Predictions of a model fitted to DFT for possibly hypothetical materials (not calculations).

| crystal | symmetry | case | functional | remark | result |
|---|---|---|---|---|---|
| NiZn on CdTe(001) | - | - | ML-r2SCAN with HSE06 band edges | this method failed a lab check | n-type Schottky barrier height 0.34 eV |
| Al2SiTe | I-42d | Ge on Te's site, in the growth that favours it most | ML-r2SCAN+rVV10 with HSE06 band edges | further charges may be stable | formation energy (EF = Eg/2) 1.35 eV |
| rhombohedral cesium holmium telluride CsHoTe2 | R-3m | - | ML-r2SCAN and r2SCAN+rVV10 | - | ε(0) 11.7 |
| FeCd2F6 | C2/c | - | ML-r2SCAN+U+rVV10 | - | effective hole mass 24.4 m₀ |
| ZnSe1−xTex (x = 0.25)–ZnxMg1−xSe (x = 0.5625) heterointerface on a (001) Zn0.625Mg0.375Se substrate | - | - | ML-HSE06 with spin–orbit coupling | this method failed a lab check | conduction band discontinuity ΔEc (positive if higher in Zn0.5625Mg0.4375Se) 0.07 eV |
| monoclinic zirconium nickel silicide Zr2NiSi2 | C2/m | - | ML-HSE06 | - | estimated E_gap 0.00 eV |
| film of iron(100) [Im-3m] on AlInN2(100) [Pmc21] [wurtzite (11-20)], fit 3 | - | - | ML-r2SCAN+rVV10 with HSE06 band edges | this method failed a lab check | n-type Schottky barrier height 0.48 eV |
| Li2AgSb(100) [F-43m] with a lead iodide (0001) [P63mc] [4H polytype] overlayer | - | - | ML-r2SCAN+rVV10 with HSE06 band edges | - | valence band discontinuity ΔEv (positive if higher in PbI2) -3.23 eV |
| LaCoGa6 | C2/m | - | ML-PBEsol | - | estimated E_gap 0.00 eV |
| orthorhombic rubidium silver selenide RbAgSe | Cmcm | T/K = 300 | ML-r2SCAN+rVV10 | - | phonon thermal conductivity of the isotopically pure crystal 0.85 W/m-K |
| triclinic silver lanthanum tin sulfide AgLaSnS4 | P1 | - | ML-r2SCAN | - | estimated E_gap 1.79 eV |
| V4GeSi7 | I212121 | Ge and Si on each other's sites, charge: 0 | ML-r2SCAN | - | total energy change on exchanging the positions of two nearby atoms 0.00 eV |
| triclinic C15H10ClN3O5 | P-1 | - | ML-r2SCAN+rVV10 | - | shear elastic modulus 5.9 GPa |
| orthorhombic ordered Ba3InSb0.5As0.5P2 | Cmce | interstitial In diffusion, ion charge: 3, path: the easiest | ML-r2SCAN on a learned potential's paths | - | diffusion energy barrier 0.62 eV |
| monoclinic barium tin phosphide Ba4SnP | C2/m | - | ML-r2SCAN | - | estimated E_gap 0.00 eV |
| KxAg1−xTaO3 (x = 0.5)–BaxSr1−xZrO3 (x = 0.5) heterointerface on a (001) PbHfO3 substrate | - | - | an ML model of a dielectric-dependent hybrid with spin–orbit coupling | this method failed a lab check | valence band discontinuity ΔEv (positive if higher in K0.5Ag0.5TaO3) 0.64 eV |